Values estimated by a neural network (not first-principles results):

formula & symmetry & system & theory & remark & transition level above valence band (+1/0) [eV] \\
\hline
Ge$_{2}$P$_{2}$Se$_{6}$ & P2$_{1}$/c & Sb$_{Se}$ & ML-HSE06 & further charges may be stable & 0.60 \\